Q: What does ML-HSE06 with spin–orbit coupling give for the interface of SiGe (25% Ge) with SiGe (40.625% Ge), pseudomorphic on Si(001) (remark: this method failed a lab check)?
A: The conduction band lineup (Si0.59375Ge0.40625 measured from Si0.75Ge0.25) is 0.06 eV.

Q: What does ML-r2SCAN give for NbCo4Ir intermetallic (F-43m)?
A: The estimated bandgap energy is 0.00 eV.

Q: What does ML-r2SCAN and r2SCAN+rVV10 give for Sr4SiGeTe4S4 (Pna2_1)?
A: The electronic contribution to the dielectric constant is 6.23.

Task: estimate the ML-r2SCAN result for potassium yttrium zirconium oxide (KYZrO4) (Pmc2_1).
Answer: estimated bandgap energy 4.35 eV

Task: estimate the ML-r2SCAN result for titanium nickel boride (TiNiB) (Cmcm) (remark: without LO-TO splitting).
Answer: top zone-centre optical mode 734 cm-1

Q: What does ML-r2SCAN+rVV10 with HSE06 band edges give for the La-terminated La2SiO5(010)/Ba(110) interface?
A: The electron barrier height is 1.11 eV.

Task: estimate the ML-r2SCAN+rVV10 result for amorphous tin-germanium-selenium (52 at.% Sn, 7 at.% Ge and 41 at.% Se) (remark: a learned potential made the glass).
Answer: density 5.52 g/cm3

Task: estimate the ML-PBEsol result for BaInSn intermetallic (P6_3/mmc).
Answer: shear modulus 22.7 GPa

Q: What does ML-r2SCAN+rVV10 give for amorphous nickel-tantalum-silicon-hydrogen (28 at.% Ni, 8 at.% Ta, 54 at.% Si and 10 at.% H, ρ = 2.020 g/cm³) (remark: a learned potential made the glass)?
A: The Young's modulus (Y) is 111 GPa.

Q: What does ML-r2SCAN+rVV10 give for amorphous In21.7Sn5.4W4.7Ga4.3O63.9 (remark: a learned potential made the glass)?
A: The Young's modulus (Y) is 102 GPa.

Q: What does ML-r2SCAN+rVV10 give for a (11-21) slab of barium phosphide (Ba5P3) (P6_3/mcm)?
A: The surface energy γ is 0.57 J/m^2.

Task: estimate the ML-r2SCAN+rVV10 result for hexagonal WC(11-20)/orthorhombic CsCuO(010), fit 4 (remark: this method failed a lab check).
Answer: interfacial work of separation 0.87 J/m^2